Machine-learning estimates, not calculations

When HgPo(110) grown on Ta5Si3(110) is calculated with surrogate r2SCAN+rVV10, the work of separation is 2.84 J/m².